Estimates from a network trained on simulations for known or invented materials.

Calculations on NaGe<sub>2</sub>AsSe<sub>6</sub> (C2/c, no. 15) with ML-r2SCAN+rVV10 yield a vibrational free energy (298 K) of -40 meV/atom.

Calculations on the barium ruthenium iridium oxide Ba<sub>3</sub>Ru<sub>2</sub>IrO<sub>9</sub> (R-3m, no. 166) with ML-r2SCAN yield a vibrational free energy (298 K) of 21 meV/atom.

With ML-r2SCAN, we obtain for H<sub>5</sub>Ge<sub>3</sub> (I4/mcm, no. 140) a vibrational free energy (298 K) of 108 meV/atom.

Calculations on the strontium neptunium oxide Sr<sub>2</sub>Np<sub>2</sub>O<sub>7</sub> (P2<sub>1</sub>/m, no. 11) with ML-r2SCAN yield a vibrational free energy (298 K) of 17 meV/atom.

With ML-r2SCAN+rVV10, we obtain for the magnesium tin selenide Mg<sub>4</sub>SnSe<sub>5</sub> (I4, no. 79) a vibrational free energy (298 K) of -32 meV/atom.

With ML-r2SCAN+rVV10, we obtain for Y3Cr3Ag4GeSe13 (P63) a vibrational free energy (298 K) of -40 meV/atom.

Calculations on In<sub>2</sub>PbI<sub>2</sub>Cl<sub>6</sub>O<sub>6</sub> (I4<sub>1</sub>/acd, no. 142) with ML-r2SCAN+rVV10 yield a vibrational free energy (298 K) of -6 meV/atom.

With ML-r2SCAN, we obtain for the hafnium molybdenum oxide Hf<sub>5</sub>Mo<sub>3</sub>O<sub>19</sub> (P-1, no. 2) a vibrational free energy (298 K) of 42 meV/atom.

With ML-r2SCAN+U, we obtain for the tin nickel oxide SnNi<sub>2</sub>O<sub>4</sub> (I4<sub>1</sub>/a, no. 88) a vibrational free energy (298 K) of 44 meV/atom.

With ML-r2SCAN, we obtain for Ba2SrScB3O9 (P-1) a vibrational free energy (298 K) of 58 meV/atom.

Calculations on the silver aluminum zirconium sulfide AgAlZrS<sub>4</sub> (I-4, no. 82) with ML-r2SCAN yield a vibrational free energy (298 K) of -12 meV/atom.

Calculations on the titanium cobalt palladium antimonide Ti<sub>2</sub>CoPdSb<sub>2</sub> (R3m, no. 160) with ML-r2SCAN yield a vibrational free energy (298 K) of -16 meV/atom.

With ML-r2SCAN, we obtain for Ti<sub>4</sub>Mn<sub>3</sub>InPd<sub>12</sub> intermetallic (C2/c, no. 15) a vibrational free energy (298 K) of -28 meV/atom.

With ML-r2SCAN+rVV10, we obtain for As2Ti2S (I41md) a vibrational free energy (298 K) of -3 meV/atom.

Calculations on the cesium lanthanum chloride CsLaCl<sub>4</sub> (C2/c, no. 15) with ML-r2SCAN+U yield a vibrational free energy (298 K) of -51 meV/atom.

Calculations on SmNi4Cd (F-43m) with ML-r2SCAN yield a vibrational free energy (298 K) of -24 meV/atom.

With ML-r2SCAN, we obtain for ZnAl<sub>3</sub>SiN<sub>5</sub> (P1, no. 1) a vibrational free energy (298 K) of 84 meV/atom.

With ML-r2SCAN, we obtain for Be<sub>4</sub>Si<sub>2</sub>Ag<sub>4</sub>Hg<sub>2</sub>As<sub>2</sub>S<sub>9</sub> (I-42m, no. 121) a vibrational free energy (298 K) of -5 meV/atom.

Calculations on the lanthanum vanadium oxide LaV<sub>10</sub>O<sub>15</sub> (Cmce, no. 64) with ML-r2SCAN+U yield a vibrational free energy (298 K) of 47 meV/atom.

Calculations on the silver scandium selenide AgScSe<sub>2</sub> (I4<sub>1</sub>/amd, no. 141) with ML-r2SCAN yield a vibrational free energy (298 K) of -46 meV/atom.

With ML-r2SCAN+U, we obtain for the barium vanadium tin oxide Ba<sub>3</sub>V<sub>2</sub>SnO<sub>9</sub> (P-3m1, no. 164) a vibrational free energy (298 K) of 23 meV/atom.

With ML-r2SCAN+rVV10, we obtain for Ta<sub>10</sub>Fe<sub>8</sub>P<sub>17</sub>Se<sub>3</sub> (C2/m, no. 12) a vibrational free energy (298 K) of 8 meV/atom.

Calculations on ordered Ca<sub>0.75</sub>Sr<sub>0.25</sub>O (Cmmm, no. 65) with ML-r2SCAN yield a vibrational free energy (298 K) of 21 meV/atom.

With ML-r2SCAN+U, we obtain for the strontium vanadium oxide SrV<sub>2</sub>O<sub>5</sub> (P-4m2, no. 115) a vibrational free energy (298 K) of 43 meV/atom.

Calculations on ZnRuSbO<sub>6</sub> (P4<sub>2</sub>nm, no. 102) with ML-r2SCAN yield a vibrational free energy (298 K) of 47 meV/atom.

With ML-r2SCAN+rVV10, we obtain for the silver manganese zinc selenide Ag<sub>2</sub>MnZnSe<sub>4</sub> (I-4, no. 82) a vibrational free energy (298 K) of -51 meV/atom.

Calculations on ordered Ba<sub>0.5</sub>Ca<sub>0.5</sub>O (Cm, no. 8) with ML-r2SCAN+U yield a vibrational free energy (298 K) of 0 meV/atom.

With ML-r2SCAN, we obtain for Mg5Pt10Ga16 (P-62m) a vibrational free energy (298 K) of -36 meV/atom.

With ML-r2SCAN, we obtain for Cs2Ca2SnBi4 (P-1) a vibrational free energy (298 K) of -84 meV/atom.

With ML-r2SCAN, we obtain for MnInCr4Se8 (F-43m) a vibrational free energy (298 K) of -24 meV/atom.

With ML-r2SCAN, we obtain for KAu(IO<sub>3</sub>)<sub>4</sub> (P1, no. 1) a vibrational free energy (298 K) of 21 meV/atom.

With ML-r2SCAN+U, we obtain for CeV2O5 (Cmc21) a vibrational free energy (298 K) of 39 meV/atom.